Compound  Symmetry  Functional  Predicted band-gap energy [eV]
Zn2YTaS6  Pc  ML-r²SCAN+rVV10  1.20
intermetallic Ta$_{13}$W$_{3}$  Cmme, No. 67  ML-r²SCAN+rVV10  0.00
AsH$_{4}$MgPRa  P2$_{1}$/m, No. 11  ML-DFT-r2SCAN  2.16
intermetallic RhPd$_{3}$Bi$_{8}$  R$\bar{3}$, No. 148  ML-r²SCAN+rVV10  0.00